# Properties predicted by machine learning for known or invented materials

ML-HSE06 gives In4Te5S in I-4m2 a predicted band-gap energy of 1.08 eV.
ML-r²SCAN gives Y10In3Ga2Ag15 in P42/mcm, #132 a bulk modulus B_0 of 79 GPa.
ML-r²SCAN with HSE06's shift gives amorphous Nb92Ti8 oxide (remark: a learned potential made the glass; this method failed a lab check) a predicted Tauc bandgap E_g of 4.13 eV.
ML-RPBE gives the (011) surface plane of Co2Al in Pmna, #53 a DFT-RPBE adsorption energy E_ads of O of -0.52 eV.
ML-r²SCAN+rVV10 gives the (110) surface plane of InCdGe2Te in Imma, #74 an E_surf of 0.53 J m⁻².
ML-r²SCAN gives the Ca impurity in Al at T = 700 K a Gibbs free energy of grain boundary segregation of -1.07 eV.
an ML model of a dielectric-dependent hybrid+SOC gives the junction between CaHfO3 and AgTaO3, coherently strained to (001)-oriented KTaO3 (remark: this method failed a lab check) an E_v(CaHfO3) - E_v(AgTaO3) of -0.98 eV.
ML-r²SCAN with HSE06's shift gives amorphous Ti55B32Ge13 oxide (remark: a learned potential made the glass; this method failed a lab check) a predicted Tauc bandgap E_g of 4.25 eV.
ML-r²SCAN gives a dilute Y impurity in Ru in P63/mmc, #194 a solution energy relative to the elemental solute of 1.63 eV.
ML-r²SCAN+rVV10 predicts that amorphous Ca95Ni5 oxide (remark: a learned potential made the glass) has a Young modulus of 69 GPa.
an ML model of a dielectric-dependent hybrid+SOC gives SrSn0.25Ti0.75O3/Ba0.5Sr0.5TiO3 on La0.5Y0.5ScO3(001) (remark: this method failed a lab check) an E_c(Ba0.5Sr0.5TiO3) - E_c(SrSn0.25Ti0.75O3) of -0.19 eV.
ML-r²SCAN predicts that HoMo2S2 in P4/nmm has a formation energy per atom of -1.09 eV/atom.
ML-r²SCAN+U predicts that Li3V14Ga3O30 in R3c, #161 has a bulk modulus B_0 of 168 GPa.
ML-r²SCAN+rVV10 gives trigonal IrGe4(10-11)/CsCl-type PrCd(111) (remark: this method failed a lab check) a separation work of 2.67 J m⁻².
ML-r²SCAN predicts that C6Mn5Co in Immm, #71 has a predicted band-gap energy of 0.00 eV.
ML-r²SCAN gives Ni2ZnGe3 in C2221 a bulk modulus B_0 of 130 GPa.
ML-HSE06 predicts that C4H14Cl2N2O in C2, #5 has a predicted band-gap energy of 6.73 eV.
ML-r²SCAN gives the (111) surface plane of Sr2ZnUO6 in Fm-3m, #225 an ionisation energy of 4.77 eV.
ML-r²SCAN predicts that the (0001) surface plane of Cs2CaSi4S4 in P-3m1, #164 has an ionisation energy of 1.74 eV.
ML-r²SCAN gives Mg4Rh2Ag in R-3m, #166 a bare plasma frequency ω_pl of 4.84 eV.
ML-r²SCAN+U predicts that YAg2InO4 in P-3m1, #164 has an optical dielectric constant of 4.78.
ML-r²SCAN+U and HSE06 gives EuZn4In2B4Au2O15 in P-1, #2 an optical dielectric constant of 4.02.
ML-r²SCAN gives V2CoAgPd3S6 in P-3m1, #164 a predicted band-gap energy of 0.00 eV.
ML-r²SCAN+rVV10 predicts that Rb2NiP2 in Cmcm, #63 has a formation energy per atom of -0.56 eV/atom.
ML-r²SCAN, quasi-harmonic to first order predicts that RaSrCaAs2 in P-4m2, #115 has a mean linear thermal expansion coefficient at 300 K from r2SCAN of 12.1 10⁻⁶/K.
ML-r²SCAN+rVV10 with HSE06 band edges gives a SiC(111)B [F-43m]/hexagonal BN(0001) stack an E_v(SiC) - E_v(BN) of 1.48 eV.
ML-r²SCAN+rVV10 with HSE06 band edges gives the orthorhombic Y3Ge4(001)/fluorite CaF2(111) contact, coincidence cell 3 (remark: this method failed a lab check) an n-type Schottky barrier height of 2.15 eV.
an ML model of a dielectric-dependent hybrid+SOC predicts that the junction between PbGe0.5Hf0.5O3 and AgTaO3, coherently strained to (001)-oriented SrTiO3 (remark: this method failed a lab check) has an E_c(AgTaO3) - E_c(PbHf0.5Ge0.5O3) of -0.10 eV.
ML-r²SCAN, quasi-harmonic to first order gives LiV2Sn6Au6S in P1 a mean linear thermal expansion coefficient at 300 K from r2SCAN of 14.5 10⁻⁶/K.
ML-r²SCAN gives Ag3BiF6 in P21/c, #14 an electron effective mass m* of 1.70 m0.
ML-r²SCAN gives amorphous Ni72Ta15La13 (remark: a learned potential made the glass) a mass per unit volume of 9.94 g/cm^3.
ML-r²SCAN with HSE06 band edges gives the N_O defect in BaSr2O3 in Immm, #71 (remark: further charges may be stable) an E(+/0) - E_VBM of 0.93 eV.